Properties predicted by machine learning for known or invented materials (not simulated directly).

When rhombohedral NiSr6Te3S5 (R-3m, rhombohedral) is calculated with ML-r2SCAN+rVV10, the glass limit of κ_lat is 0.546 W/mK. When monoclinic Al2Ge3O9 (C2/m, monoclinic) is calculated with ML-r2SCAN, the glass limit of κ_lat is 2.31 W/mK. When tetragonal MgCu5Si (P4/mmm, tetragonal) is calculated with ML-r2SCAN (remark: probably metallic, and in good metals electrons carry most of the heat), the glass limit of κ_lat is 1.02 W/mK. We ran ML-r2SCAN on trigonal Zr3HfC2Ge2 (P3m1, trigonal) (remark: probably metallic, and in good metals electrons carry most of the heat) and found that its glass limit of κ_lat is 1.11 W/mK. We ran ML-r2SCAN on monoclinic Ni5YBa4 (Cm, monoclinic) (remark: probably metallic, and in good metals electrons carry most of the heat) and found that its glass limit of κ_lat is 0.283 W/mK. When rhombohedral ScTmNa2O4 (R3m, rhombohedral) is calculated with ML-r2SCAN, the glass limit of κ_lat is 1.34 W/mK. When orthorhombic AuAgSr2 (Amm2, orthorhombic) is calculated with ML-r2SCAN (remark: probably metallic, and in good metals electrons carry most of the heat), the glass limit of κ_lat is 0.351 W/mK. We ran ML-r2SCAN on tetragonal ZrAu2Ge (P4/mmm, tetragonal) (remark: probably metallic, and in good metals electrons carry most of the heat) and found that its glass limit of κ_lat is 0.587 W/mK. When Hf3Ti9Sn10As18 (Pc) is calculated with ML-r2SCAN (remark: probably metallic, and in good metals electrons carry most of the heat), the glass limit of κ_lat is 0.716 W/mK. We ran ML-r2SCAN+U on triclinic BaNiC2O6 (P-1, triclinic) and found that its glass limit of κ_lat is 1.08 W/mK. When La20Al9Cr6Ru5 (Cmm2) is calculated with ML-r2SCAN (remark: probably metallic, and in good metals electrons carry most of the heat), the glass limit of κ_lat is 0.506 W/mK. We ran ML-r2SCAN on rhombohedral MgSr2C (R-3m, rhombohedral) (remark: probably metallic, and in good metals electrons carry most of the heat) and found that its glass limit of κ_lat is 0.446 W/mK.